Machine-learning estimates, not calculations

## Pm-3m SrTl(100) on Pnma LaYO3(100)
ML-estimated r2SCAN+rVV10 results
remark: this method failed a lab check: work of separation
interfacial work of separation: 0.91 J m⁻²

## Fd-3m LaPt2(110) on Pm-3m TaIr3(110)
ML-estimated r2SCAN+rVV10 results
interfacial work of separation: 4.57 J m⁻²

## Pnma NiGe(011) on Pmc21 AlGaN2(010) [wurtzite (10-10)]
ML-estimated r2SCAN+rVV10 results
remark: this method failed a lab check: work of separation
interfacial work of separation: 1.56 J m⁻²

## cubic LaPb3(100)/antifluorite Ir2P(100)
ML-estimated r2SCAN+rVV10 results
interfacial work of separation: 3.16 J m⁻²

## P6/mmm SrPd5(11-21) on Pmmn TaNi3(100)
ML-estimated r2SCAN+rVV10 results
interfacial work of separation: 3.75 J m⁻²

## B2 VTc(110)/tetragonal FePd(101)
ML-estimated r2SCAN+rVV10 results
interfacial work of separation: 4.12 J m⁻²

## P3121 GaPO4(10-12) on I4/mmm Na4OI2(001)
ML-estimated r2SCAN+rVV10 results
interfacial work of separation: 0.61 J m⁻²

## Pm-3m LuPd(100) on Fm-3m TaN(100)
ML-estimated r2SCAN+rVV10 results
interfacial work of separation: 2.58 J m⁻²

## tetragonal Bi2O2Se(103)/orthorhombic AgCuS(010)
ML-estimated r2SCAN+rVV10 results
interfacial work of separation: 0.5 J m⁻²

## tetragonal FeNi(101)/α2-Ti3Al(0001)
ML-estimated r2SCAN+rVV10 results
interfacial work of separation: 4.36 J m⁻²

## cubic Co2MnSi(110)/double perovskite Ca3WO6(10-1)
ML-estimated r2SCAN+rVV10 results
remark: this method failed a lab check: work of separation
interfacial work of separation: 1.52 J m⁻²

## cubic BP(110)/cubic Ag2O(110)
ML-estimated r2SCAN+rVV10 results
interfacial work of separation: 3.09 J m⁻²

## P213 CoSi(110) on P63/mmc Co(0001)
ML-estimated r2SCAN+rVV10 results
interfacial work of separation: 3.67 J m⁻²

## trigonal TiTe2(0001)/tetragonal Tb2O2Te(101)
ML-estimated r2SCAN+rVV10 results
remark: this method failed a lab check: work of separation
interfacial work of separation: 0.5 J m⁻²

## Pd2Si(0001) with a Sn(100) overlayer
ML-estimated r2SCAN+rVV10 results
remark: this method has passed no lab check, and failed one on pairs that react
interfacial work of separation: 2.01 J m⁻²

## bcc Cr(111)/cubic TiIr3(111)
ML-estimated r2SCAN+rVV10 results
interfacial work of separation: 4.51 J m⁻²

## cubic TiW(110) [bcc (110)]/half-Heusler YNiSb(110)
ML-estimated r2SCAN+rVV10 results
remark: this method failed a lab check: work of separation
interfacial work of separation: 3.43 J m⁻²

## hexagonal V2AlC(0001)/orthorhombic CrB(010)
ML-estimated r2SCAN+rVV10 results
interfacial work of separation: 5.99 J m⁻²

## cubic ScPt(110)/double perovskite Ca3WO6(010)
ML-estimated r2SCAN+rVV10 results
remark: this method failed a lab check: work of separation
interfacial work of separation: 1.87 J m⁻²

## hcp Tl(10-10)/cubic Ge(100)
ML-estimated r2SCAN+rVV10 results
remark: this method failed a lab check: work of separation
interfacial work of separation: 1.16 J m⁻²

## fcc Ag(111)/hexagonal SrP(10-10)
ML-estimated r2SCAN+rVV10 results
remark: this method failed a lab check: work of separation
interfacial work of separation: 1.34 J m⁻²

## fcc Pt(111)/tetragonal Zr2Si(101)
ML-estimated r2SCAN+rVV10 results
interfacial work of separation: 5.25 J m⁻²

## Pm-3m NbRh3(100) on R-3m Ca2PI(10-14)
ML-estimated r2SCAN+rVV10 results
remark: this method failed a lab check: work of separation
interfacial work of separation: 1.94 J m⁻²

## cubic GeTe(111)/rhombohedral RbDyS2(0001)
ML-estimated r2SCAN+rVV10 results
interfacial work of separation: 0.6 J m⁻²